Estimates, from a fitted model

For each compound: ML-estimated band gap [electron volts]; ML-estimated coefficient of thermal conductivity [W/(m K)]; ML-estimated highest optical mode frequency [cm⁻¹]; ML-estimated volume per atom [Å³]
CsK0.9Br0.05Cl2.95 = 3.17, 0.63, 269, 34.7
Si3Ta2Se9 = 0.86, 2.72, 568, 23.6
RuS3P = 1.50, 7.1, 599, 19.31
BiFe2P3O12 = 2.41, 3.28, 1175, 12.41
CdNaSb = 0.50, 1.12, 163, 27.0
ScKTe2 = 1.67, 1.91, 231, 32.0
La0.99Zr0.01P = 0.47, 3.47, 208, 27.2
Ba3Ho2P1.2As2.8S16 = 2.66, 0.84, 525, 25.2
IrCoTb2O6 = 0.55, 3.07, 644, 11.58
WK3IO4 = 4.53, 1.16, 927, 23.0
Bi6Sn2Na3Br8Cl21 = 2.75, 0.379, 313, 30.2
cubic TaEuSr2O6 [Fm-3m] = 3.67, 2.94, 792, 14.47
Ag2MgGeS4 = 2.73, 0.66, 409, 22.1
SrTb3Fe2O10 = 1.25, 2.40, 678, 12.46
CuAl0.53In0.47Se2 = 1.68, 2.60, 362, 22.8
Nb2I26CoS4Cl2 = 1.35, 0.62, 352, 38.7
FeZn2RbO4 = 2.68, 3.38, 724, 14.97
RbMg4As3 [P4/mmm] = 1.45, 2.73, 306, 25.8
Al1.38B0.62O3 = 8.01, 9.3, 1385, 9.44
Na2CdGe2Te3O12 = 4.10, 1.24, 823, 14.37
LaLiO2 = 5.34, 2.91, 564, 13.39
Cs4BiP3Se7 = 1.51, 0.422, 460, 34.3
BeTe4Ag2Sn = 0.91, 1.13, 461, 29.3
SnS1.98Se0.02 = 2.19, 3.98, 342, 22.8